Output of a DFT surrogate for possibly hypothetical materials (not simulated directly):

ML-HSE06 + SOC run on GaAs0.25P0.75/In0.25Ga0.75As heterostructure on GaAs(001) (remark: this method failed a lab check) finished: VBO (GaAs0.25P0.75 − In0.25Ga0.75As) = -0.30 eV
ML-r²SCAN with HSE06 band edges run on Ca4P6O19 [P-1], S on Ca's site, in the growth that favours it most (remark: further charges may be stable) finished: formation energy ΔEf with the Fermi level at the center of the bandgap = 1.67 eV
ML-r²SCAN with HSE06 band edges run on VSi2/GaN(10-10) stack (remark: this method failed a lab check) finished: electron injection barrier = 0.66 eV
ML-r2SCAN meta-GGA run on amorphous Sb92La8 oxynitride with 16% N (remark: a learned potential made the glass) finished: predicted band gap including tail states = 2.26 eV
ML-r2SCAN meta-GGA run on BaIrAgIn2 [P4/mmm] finished: ρ(300 K) = 49 uOhm cm
ML-r2SCAN meta-GGA run on amorphous Fe40Co41B19 (remark: a learned potential made the glass; the modulus is about 15% above a fully relaxed glass's) finished: E = 177 GPa
ML-r²SCAN with HSE06 band edges run on Pt3Te4/Si(110) stack (remark: this method failed a lab check) finished: electron injection barrier = 0.68 eV
ML-r²SCAN+U+rVV10 run on TlMgVCl6 [C2/c] (remark: without LO-TO splitting) finished: highest optical phonon frequency at Γ = 350 1/cm